Machine-learning estimates, not calculations

{"compound": "ordered Hf0.5Zr0.5O2", "space_group": "Pc, No. 7", "system": "Sc(Zr)–Fe(Hf) pair, long-range-ordered alloy", "method": "surrogate HSE06", "association energy for Fe(Hf)^+1 + Sc(Zr)^-1 → (Fe(Hf)-Sc(Zr))^0 (positive means attraction) [eV]": 0.32}
{"compound": "2H-MoS2", "space_group": "P6_3/mmc, No. 194", "system": "Co(i)–Va(S) pair", "method": "surrogate HSE06", "association energy for Va(S)^-1 + Co(i)^0 → (Va(S)-Co(i))^-1 (positive means attraction) [eV]": 1.63}
{"compound": "ZB GaAs", "system": "Y(Ga)–Se(As) pair", "method": "ML-predicted HSE06", "association energy for Fermi level in the middle of the gap (positive means attraction) [eV]": 0.21}
{"compound": "β-Ga2O3", "space_group": "C2/m, No. 12", "system": "W(Ga)–Te(O) pair", "method": "ML-estimated HSE06", "association energy for Te(O)^0 + W(Ga)^0 → (Te(O)-W(Ga))^0 (positive means attraction) [eV]": 0.32}
{"compound": "alpha-quartz SiO2", "system": "Be(i)–Br(O) pair", "method": "ML-predicted HSE06", "association energy for Br(O)^+1 + Be(i)^+2 → (Br(O)-Be(i))^+3 (positive means attraction) [eV]": -1.5}
{"compound": "2H-WSe2", "system": "Te(Se)–Ba(W) pair", "method": "ML-HSE06", "association energy for Ba(W)^-2 + Te(Se)^0 → (Ba(W)-Te(Se))^-2 (positive means attraction) [eV]": 0.02}
{"compound": "wurtzite ZnO", "space_group": "P6_3mc, No. 186", "system": "K(i)–Ag(Zn) pair", "method": "ML-HSE06", "association energy for neutral defects (positive means attraction) [eV]": 2.21}
{"compound": "A-La2O3", "system": "Si(La)–Cl(O) pair", "method": "ML-predicted HSE06", "association energy for Cl(O)^+3 + Si(La)^+1 → (Cl(O)-Si(La))^+4 (positive means attraction) [eV]": 0.72}
{"compound": "rutile SnO2", "space_group": "P4_2/mnm, No. 136", "system": "Si(Sn)–Hf(Sn) pair", "method": "ML-HSE06", "association energy for Hf(Sn)^0 + Si(Sn)^+1 → (Hf(Sn)-Si(Sn))^+1 (positive means attraction) [eV]": 0.32}
{"compound": "cubic diamond (C)", "system": "Ni(i)–F(i) pair", "method": "estimated HSE06", "association energy for F(i)^-1 + Ni(i)^0 → (F(i)-Ni(i))^-1 (positive means attraction) [eV]": 0.63}
{"compound": "cubic Y2O3", "system": "Li(i)–Se(O) pair", "method": "ML-HSE06", "association energy for Se(O)^+2 + Li(i)^+1 → (Se(O)-Li(i))^+3 (positive means attraction) [eV]": -0.25}
{"compound": "Si-I", "system": "vanadium interstitial paired with H at a substitutional site", "method": "ML-estimated HSE06", "association energy for H(Si)^-1 + vanadium(i)^+1 → (H(Si)-vanadium(i))^0 (positive means attraction) [eV]": 1.68}
{"compound": "zinc-blende Si0.5Ge0.5", "space_group": "F-43m, No. 216", "system": "Ni(i)–N(Ge) pair, long-range-ordered alloy", "method": "ML-predicted HSE06", "association energy for neutral defects (positive means attraction) [eV]": 0.72}
{"compound": "zinc-blende BN", "system": "C(i)–W(B) pair", "method": "estimated HSE06", "association energy for W(B)^+2 + C(i)^+1 → (W(B)-C(i))^+3 (positive means attraction) [eV]": 0.21}
{"compound": "wurtzite GaN", "space_group": "P63mc", "system": "C on Ga's site next to La on Ga's site", "method": "ML-estimated HSE06", "association energy for Fermi level at the valence band maximum (positive means attraction) [eV]": 0.87}
{"compound": "θ-Al2O3", "system": "Si(Al)–Nb(Al) pair", "method": "surrogate HSE06", "association energy for Nb(Al)^+2 + Si(Al)^+1 → (Nb(Al)-Si(Al))^+3 (positive means attraction) [eV]": -0.85}